* B4H16NaY in No. 20: ML-r2SCAN hole effective mass 4.1 m_0
* F6KMoRb in No. 156: ML-r2SCAN hole effective mass 24.9 m_0
* Sr2NiTeO6 in P-1: ML-r2SCAN+rVV10 hole effective mass 1.98 m_0
* Al4BaO7 in No. 6: ML-r2SCAN+rVV10, averaged at 300 K ⟨mh*⟩ 5.9 m_0
* As2H3NaO7 in No. 143: an ML model of a calculation of effective masses (r2SCAN on HSE06's structure, without spin-orbit coupling) ⟨mh*⟩ 14.2 m_0
* Cl6ISe6W in No. 2: ML-r2SCAN+U+rVV10 hole effective mass 3.4 m_0
* KLiTiF6 in P21/c: ML-r2SCAN hole effective mass 28.6 m_0
* C9F16Hf2O3 in No. 2: ML-r2SCAN+rVV10 hole effective mass 12.2 m_0
* B2Ca4O10Sr in No. 1: ML-r2SCAN hole effective mass 7.6 m_0
* MnO6Sr2Zr in No. 38: ML-r2SCAN hole effective mass 2.10 m_0
* CsN4TaW in No. 164: ML-r2SCAN+rVV10 hole effective mass 1.09 m_0
* As2Be8GeSe7Si2 in No. 115: ML-HSE06 with spin-orbit coupling where it matters, averaged at 300 K, over all directions ⟨mh*⟩ (HSE06) 0.37 m_0